Estimated by a model fitted to DFT

{"formula": "Fd-3m YNi2(111) on Pmmn TaNi3(001)", "xc": "ML-predicted r2SCAN+rVV10", "work per unit area to separate the interface into two free surfaces [J m⁻²]": 3.81}
{"formula": "C2/c GdNbO4(110) on Fd-3m Si(111)", "xc": "ML-predicted r2SCAN+rVV10", "work per unit area to separate the interface into two free surfaces [J m⁻²]": 1.6}